Surrogate-model predictions

AuSn4(001)/SnO2(101) junction by surrogate r2SCAN+rVV10 (remark: this method failed a lab check: work of separation) => work of interfacial separation 1.1 J/m^2
Ca(001) deposited on TiSi2(001) (C49 structure) by surrogate r2SCAN+rVV10 (remark: this method has passed no lab check, and failed one on pairs that react) => work of separation (WoS) 1.7 J/m^2
CuPd(110) deposited on TiB(210) (FeB structure) by surrogate r2SCAN+rVV10 (remark: this method has passed no lab check, and failed one on pairs that react) => work of separation (WoS) 4.1 J/m^2
Sr(001) deposited on PtSi(111) (MnP structure) by surrogate r2SCAN+rVV10 (remark: this method has passed no lab check, and failed one on pairs that react) => work of separation (WoS) 2.2 J/m^2
LaSe(100)/ThOTe(001) junction by surrogate r2SCAN+rVV10 (remark: this method failed a lab check: work of separation) => work of interfacial separation 0.9 J/m^2
ThN(111)/Sb(0001) junction by surrogate r2SCAN+rVV10 => work of interfacial separation 1.6 J/m^2
rhombohedral LaAlO3(11-20)/ScNiBi(110) junction by surrogate r2SCAN+rVV10 => work of interfacial separation 1.1 J/m^2
TiGa3(001)/CuTe(001) junction by surrogate r2SCAN+rVV10 => work of interfacial separation 1.1 J/m^2